Neural-network predictions for known or invented materials

According to ML-r2SCAN meta-GGA, the (0 0 1) surface of tetragonal NSr4Tl2 [#141] has a surface energy of 0.59 J/m².
At the ML-r2SCAN+rVV10 level, monoclinic Cl12CuF4Mn3Sn4 [#6] shows a bulk modulus of 20.2 GPa.
According to ML-DFT (PBEsol), monoclinic C7Si8 [#12] has an energy of formation of -0.12 eV per atom.
At the ML-r2SCAN meta-GGA level, tetragonal Ge4Sn2Y9 [#127] shows a resistivity at 300 K of 155 μΩ cm.
At the ML-HSE06 hybrid DFT level, interstitial Zr in tetragonal N2SrZr [#129] (remark: further charges may be stable) shows a transition level above valence band (+1/0) of 2.28 eV.
According to ML-r2SCAN+rVV10, a dilute Al solute in Sb [R-3m] has a heat of solution from its element of 0.34 eV.
At the ML-r2SCAN with hybrid band edges level, amorphous Sn0.6Si0.4O2 on monolayer MoS2 (remark: a learned potential made the glass; this method failed a lab check) shows an electron barrier of -0.43 eV.
At the ML-r2SCAN+rVV10 level, the Sb (01-12)–ML PtTe2 interface shows a unrelaxed work of separation of 0.41 J/m².
At the ML-r2SCAN meta-GGA level, orthorhombic C6Hf6NPd3Pt3Zr3 [#47] shows a shear modulus of 110 GPa.
At the ML-HSE06 hybrid DFT level, melt-quenched amorphous Ta0.96Mg0.04O1.898N0.361 (remark: a learned potential made the glass) shows an estimated gap with tail states of 3.62 eV.
At the ML-r2SCAN meta-GGA level, monoclinic Cd8Ga6O32Sr6U3 [#14] (calculated at 300 K) shows an isotopically pure lattice thermal conductivity of 1.48 W/(m K).
According to ML-r2SCAN meta-GGA, the (10-13) surface of TaTiB4 [P6/mmm] has a surface energy of 2.87 J/m².